Machine-learning estimates, not calculations

Vacancy-assisted diffusion of substitutional Zr on Ca sites in fluorite-type CaF2 (charge state 0) was studied in estimated r²SCAN, where its migration barrier equals 2.7 eV.

Within surrogate r²SCAN, As hopping between interstitial positions in zincblende GaP (charge state -1) is found to have a migration barrier of 0.84 eV.

Within surrogate r²SCAN, vacancy-assisted diffusion of substitutional Ca on Ti sites in rutile O2Ti (charge state -6) is found to have a migration barrier of 1.99 eV.

Within ML-r²SCAN, Se hopping between interstitial positions in monoclinic HfO2 (charge state +6) is found to have a migration barrier of 2.77 eV.